Learned estimates of DFT results for real and hypothetical materials.

Task: estimate the ML-r2SCAN result for tetragonal Sc₂GaCo₅Cu₁₂Ni₃ in I4̄2m, no. 121.
Answer: shear modulus 58 GPa

Q: What does ML-r2SCAN give for a-In₁₃.₁Sn₁₃.₁Ga₁₁.₂O₆₂.₆ (remark: a learned potential made the glass)?
A: The static dielectric constant is 14.5.